Neural-network predictions for real and hypothetical materials

| crystal | symmetry | functional | result |
|---|---|---|---|
| NaCl(110) with a Mg(101̄0) overlayer | - | ML-r2SCAN+rVV10 | shortest distance across 2.62 Å |
| Cl₂₄Rb₈WZr₄ | Fmm2, orthorhombic | ML-r2SCAN+U+rVV10 | isochoric specific heat at 298 K 0.418 J/(g K) |
| Ca4Te3S | P-4m2 | ML-r²SCAN | largest longitudinal g 173 mV m/N |
| AuBi₂Pd₄ | C2/m, monoclinic | ML-r²SCAN | permittivity at 633 nm (ε2) 20.1 |